Sr4MnCdSbAs3 [P-1], at 300 K; ML-r²SCAN+rVV10; isotopically pure lattice thermal conductivity: 1.45 W/(m K)
Ag2PbS3 [Cmc21], at 300 K; ML-r²SCAN+rVV10; isotopically pure lattice thermal conductivity: 0.48 W/(m K)
Tl4Y3CeSe8 [R-3m], at 300 K; ML-r²SCAN+rVV10; isotopically pure lattice thermal conductivity: 1.20 W/(m K)
tetragonal CaCdHfS4 [No. 91], T/K = 300; ML-r2SCAN; isotopically pure lattice thermal conductivity: 3.20 W/(m K)
monoclinic MgCdSb4 [No. 4], temperature: 300; ML-r²SCAN+rVV10; mean lattice thermal conductivity with one isotope of each element at 300 K by the Boltzmann equation in r2SCAN: 2.31 W/(m K)
orthorhombic CaNi2F6 [No. 60], T/K = 300; ML-r2SCAN; isotopically pure lattice thermal conductivity: 4.7 W/(m K)
rhombohedral FeRhF6 [No. 148], T/K = 300; ML-r2SCAN; isotopically pure lattice thermal conductivity: 13.6 W/(m K)
Rb2HfTiSe6 [P3], temperature: 300; ML-r2SCAN; mean lattice thermal conductivity with one isotope of each element at 300 K by the Boltzmann equation in r2SCAN: 0.63 W/(m K)
tetragonal NaCr3Sn2Sb2O14 [No. 82], T/K = 300; ML-r²SCAN+U; isotopically pure lattice thermal conductivity: 7.8 W/(m K)
monoclinic BeAlZn2In5Te11 [No. 5]; ML-r2SCAN; mean lattice thermal conductivity with one isotope of each element at 300 K by the Boltzmann equation in r2SCAN: 2.82 W/(m K)
triclinic zinc hexafluoroarsenate (Zn(AsF6)2) [No. 2], T/K = 300; ML-r²SCAN+rVV10; isotopically pure lattice thermal conductivity: 1.62 W/(m K)
LiCaMgSiN3 [C2/m]; ML-r2SCAN; mean lattice thermal conductivity with one isotope of each element at 300 K by the Boltzmann equation in r2SCAN: 5.1 W/(m K)
triclinic RhNb7O19 [No. 1], temperature: 300; ML-r2SCAN; mean lattice thermal conductivity with one isotope of each element at 300 K by the Boltzmann equation in r2SCAN: 3.9 W/(m K)
orthorhombic LaAl2InN4 [No. 63]; ML-r2SCAN; mean lattice thermal conductivity with one isotope of each element at 300 K by the Boltzmann equation in r2SCAN: 9.3 W/(m K)
rhombohedral PdNF [No. 166], T/K = 300; ML-r2SCAN; isotopically pure lattice thermal conductivity: 20.1 W/(m K)
triclinic ZnCrFe2SiBi4O15 [No. 2], temperature: 300; ML-r2SCAN; mean lattice thermal conductivity with one isotope of each element at 300 K by the Boltzmann equation in r2SCAN: 1.18 W/(m K)
monoclinic dysprosium vanadate (DyVO4) [No. 15], T/K = 300; ML-r2SCAN; isotopically pure lattice thermal conductivity: 5.5 W/(m K)
triclinic C16H12FNO2S [No. 1], T/K = 300; ML-r²SCAN+rVV10; isotopically pure lattice thermal conductivity: 1.39 W/(m K)
K3InSbP [P-1], temperature: 300; ML-r²SCAN+rVV10; mean lattice thermal conductivity with one isotope of each element at 300 K by the Boltzmann equation in r2SCAN: 0.64 W/(m K)
triclinic RbInCd7Te12 [No. 1]; ML-r2SCAN; mean lattice thermal conductivity with one isotope of each element at 300 K by the Boltzmann equation in r2SCAN: 0.42 W/(m K)
tetragonal Fr8LaY3Sc4S16 [No. 121], T/K = 300; ML-r2SCAN; isotopically pure lattice thermal conductivity: 0.90 W/(m K)
tetragonal La3AgSbPN4 [No. 122], temperature: 300; ML-r2SCAN; mean lattice thermal conductivity with one isotope of each element at 300 K by the Boltzmann equation in r2SCAN: 2.09 W/(m K)
TlCoThS3 [Cmcm], at 300 K; ML-r2SCAN; isotopically pure lattice thermal conductivity: 1.02 W/(m K)
monoclinic CuLuW2O8 [No. 13], T/K = 300; ML-r2SCAN; isotopically pure lattice thermal conductivity: 1.71 W/(m K)